Surrogate-model predictions

* AlN in P63mc, vacancy-mediated P diffusion, wurtzite, on Al's site, paired with a vacancy of Al, charge -1: estimated r2SCAN migration barrier 3.43 eV
* Ga2O3, interstitially diffusing Ta [+1], β-phase: ML-estimated r2SCAN migration enthalpy 1.2 eV